Approximate values from a learned model for real and hypothetical materials.

monoclinic CaC$_5$H$_2$O$_4$N$_2$·H$_2$O (space group #14) was studied in ML-r2SCAN meta-GGA, where its estimated band gap equals 3.22 eV. amorphous iridium-silicon-hydrogen (5 at.% Ir, 70 at.% Si and 25 at.% H, 1.981 g/cc) was studied in ML-r²SCAN+rVV10 (remark: a learned potential made the glass), where its E equals 77 GPa. A neutral missing Er atom in cubic Er4 Ge6 Ir7 (space group #229) (Er-rich growth conditions) was studied in ML-r2SCAN meta-GGA, where its E$_{form}$ equals 4.68 eV. Within ML-r²SCAN+rVV10, triclinic F7 V1 Zn1 (space group #1) is found to have a m$_h$* of 5.8 mₑ. Within ML-r2SCAN meta-GGA, cubic Fe4 Rh1 Zr1(110) surface (space group #216) is found to have a WF of 3.99 eV. hexagonal As4 Ba3 Sb2 Sr3(10$\bar{1}$0) surface (space group #189) was studied in ML-r²SCAN+rVV10, where its ionization potential equals 2.93 eV. Within ML-r2SCAN meta-GGA, hexagonal Ga1 Hf4 P1 Tc2 (space group #187) is found to have an estimated band gap of 0.00 eV. rhombohedral La10 Li9 S8 Te16 Y5 (space group #166) was studied in ML-r²SCAN+rVV10, where its estimated band gap equals 0.00 eV. cubic Sc1 Zn12 (space group #204) was studied in ML-r2SCAN meta-GGA (remark: without LO-TO splitting), where its highest optical phonon frequency at Γ equals 252 cm⁻¹. NaCl(100) (Fm$\bar{3}$m)/MoTe$_2$(0001) (P6$_3$/mmc) was studied in ML-r²SCAN+rVV10 with HSE06 band edges, where its valence band offset ΔE$_v$ (positive if lower in MoTe$_2$) equals -2.52 eV. tetragonal Ag1 Ni1 Ti2 (space group #123) was studied in ML-r2SCAN meta-GGA, where its rigidity modulus equals 46.1 GPa. H in an interstitial position in tetragonal silicon dioxide (SiO$_2$) (space group #122) was studied in ML-r²SCAN with HSE06 band edges (remark: further charges may be stable), where its charge-state transition level (+/0) referenced to the VBM equals 4.98 eV. orthorhombic Fe2 Rb1 Te3 (space group #63) (calculated at 300 K) was studied in ML-r2SCAN meta-GGA, where its lattice thermal conductivity without isotope scattering equals 0.56 W m⁻¹ K⁻¹. triclinic Fe3 Ti2 Tl3 V16 (space group #2) was studied in ML-r²SCAN+rVV10, where its ΔE$_f$ equals 0.04 eV atom⁻¹. Within ML-HSE06 hybrid DFT, amorphous germanium-antimony-selenium-sulfur (8 at.% Ge, 12 at.% Sb, 69 at.% Se and 11 at.% S) (remark: a learned potential made the glass) is found to have an estimated E$_g$ (without band tails) of 1.98 eV. Within ML-r2SCAN meta-GGA, the (013) surface of BeGaAsSe (space group I212121) is found to have an ionization potential of 5.58 eV.